A fitted model's guesses for possibly hypothetical materials (not simulated directly)

We ran ML-r²SCAN on AlPtAgO4 (Imma) and found that its hole mass (along c) is 2.9 m_e.